| crystal | symmetry | system | functional | remark | result |
|---|---|---|---|---|---|
| Ca5Cu | Pmma | - | ML-r2SCAN meta-GGA | - | ΔH_f 0.01 eV per atom |
| Sc(10-10) contact to 1L antimonene | - | - | ML-r2SCAN+rVV10 with HSE06 band edges | this method failed a lab check | φ_Bn 1.27 eV |
| In3Ag32Se | I4/mmm | - | ML-r2SCAN meta-GGA | - | shear modulus G 25.8 GPa |
| La3Ir electrode on a-ZrO2 | - | - | ML-r2SCAN meta-GGA | a learned potential made the glass | unrelaxed W_sep 3.51 J m⁻² |
| NaKMo3O10 | P-1 | (011) face, from the bulk band edges | ML-r2SCAN meta-GGA | - | VBM depth below vacuum 7.50 eV |
| GaLaO3 | R-3 | (0001) face | an ML model of the study of adsorption in HSE06+D4 (starting from r2SCAN's structures) | - | E_ads(F) from HSE06+D4 1.43 eV |
| La6PtAs2 | P-62m | (20-21) face | ML-r2SCAN+rVV10 | - | workfunction 2.83 eV |
| KTaO3/NaSbO3 on NdGaO3(001) | - | - | an ML model of a dielectric-dependent hybrid + SOC | this method failed a lab check | conduction-band offset (second layer minus the first layer) -0.90 eV |
| amorphous Sn0.48In0.47Ga0.05O1.74 | - | - | ML-r2SCAN+rVV10 | a learned potential made the glass | ΔE_form -1.78 eV per atom |
| interface between Ag(111) and TaSi2(10−11) | - | - | ML-r2SCAN+rVV10 | this method failed a lab check | interfacial work of separation 2.25 J m⁻² |
| La | P63/mmc | dilute Sn solute | ML-r2SCAN meta-GGA | - | enthalpy of dissolution of the solute from its elemental form -1.78 eV |
| Ca0.5Pb0.5TiO3/Ca0.5Pb0.5SnO3 on BaSn0.75Ge0.25O3(001) | - | - | an ML model of a dielectric-dependent hybrid + SOC | this method failed a lab check | conduction-band offset (second layer minus the first layer) 0.42 eV |
| Li5Al5Sn4Ge6As20 | P-42c | - | ML-r2SCAN meta-GGA | - | predicted band gap 0.69 eV |
| Fe3SnN | Pm-3m | Fe and Sn on each other's sites, charge: 0 | ML-r2SCAN meta-GGA | - | defect formation energy E_form of a closely spaced antisite pair 3.06 eV |
| Mg4SnSi | P4/mmm | - | ML-r2SCAN meta-GGA | - | ΔH_f -0.25 eV per atom |
| Sr3Ni3Sb4Pd | Immm | - | ML-r2SCAN meta-GGA | - | predicted band gap 0.00 eV |
| Li2PtO2 | Immm | Pt on Li's site | ML-DD-RSH-CAM | further charges may be stable | (−/0) CTL above the VBM 3.21 eV |
| Sc2Zr3TaN6 | C2/m | neutral vacancy on the nitrogen sublattice (V_N), N-rich chemical potentials | ML-r2SCAN meta-GGA | - | E_form 3.42 eV |
| amorphous Si77Ta23 oxynitride with 28% N | - | - | ML-r2SCAN meta-GGA | a learned potential made the glass | predicted E_g including tail states 2.46 eV |
| Pd13Tl2 | Fmmm | - | ML-r2SCAN meta-GGA | - | bulk elastic modulus 163 GPa |
| Ag2SnSe2S | Cmc21 | neutral vacancy on the selenium sublattice (V_Se), Se-rich chemical potentials | ML-r2SCAN+rVV10 | - | E_form 1.04 eV |
| ZnCuZrAg | P4mm | - | ML-r2SCAN meta-GGA | - | ΔH_f -0.10 eV per atom |
| Al alloyed with P (T = 500 K) | - | - | ML-r2SCAN meta-GGA | - | ΔG_seg (bulk → GB) -0.60 eV |
| Na4ZnP2 | C2 | - | ML-r2SCAN and r2SCAN+rVV10 | - | electronic part of the relative permittivity (ε_el) 5.87 |
| Sc2GeS5 | P63/mmc | (10-10) face | ML-r2SCAN+rVV10 | - | surface energy γ 0.35 J m⁻² |
| Mg2Cu8S | Immm | - | ML-r2SCAN meta-GGA | - | ΔH_f -0.12 eV per atom |
| bilayer FeBr2 | - | - | ML-r2SCAN+rVV10 | this method failed a lab check | work of adhesion 0.214 J m⁻² |
| LaHgSn | P63mc | - | ML-r2SCAN meta-GGA | - | ρ(300 K) 92 μΩ-cm |
| K7NaCa7BeTe12 | C2/m | - | ML-r2SCAN+rVV10 | - | effective mass of holes 1.26 m_0 |
| LuErO3 | Pnma | (010) face, from the bulk band edges | ML-HSE06 hybrid DFT | 4f levels left out | VBM depth below vacuum 5.46 eV |
| SrMn4Cu27 | Cm | (001) face | ML-BEEF-vdW, on RPBE's structures | - | E_ads(O) from BEEF-vdW -0.47 eV |
| tetragonal BaSrTi2O6(100) [perovskite (110)]/cubic La2O3(110) heterojunction | - | - | ML-r2SCAN+rVV10 with HSE06 band edges | - | valence-band offset (film minus the substrate) -0.20 eV |